Estimates, from a fitted model

# ML-estimated band-gap energy [eV]; ML-estimated bulk modulus [GPa]; ML-estimated energy of formation [eV/atom]; ML-estimated room-temperature thermal conductivity [W m⁻¹ K⁻¹]; ML-estimated atomic volume [Å³]
Dy4Se4Te3: 0.97, 51, -1.8, 1.6, 28
Cr0.87Re0.13O2 (P42/mnm): 0.90, 216, -2.1, 8, 9.8
Ba2.3Ca0.7FeS4Cl: 1.57, 44.5, -2.0, 1.0, 26
CsHg2O10Sb3 (P4/mmm): 2.74, 114, -1.4, 2.1, 15.0
Bi2W0.8Mo2.2O12 (P21/c): 2.82, 56, -1.8, 1.4, 14.0
SrH22C16Br6N2F2 (P-1): 3.00, 11.0, -0.34, 1.6, 12.7
Ni1.86Mg0.14GeO4 (Fd-3m): 3.75, 207, -1.7, 9, 9.9
KNa2S3Sb: 2.64, 20.3, -1.1, 0.9, 26